Estimated by a model fitted to DFT

* m-HfO2, nearest-neighbor pair of a Fe interstitial and Ta in place of one Hf atom: ML-HSE06 (remark: shallow levels aren't counted) location of ε(+2/+1) above the valence band edge 3.26 eV
* 4H-SiC, Cl on Si's site next to interstitial Ni: surrogate HSE06 (remark: shallow levels aren't counted) 0/-1 thermodynamic level (from VBM) 2.36 eV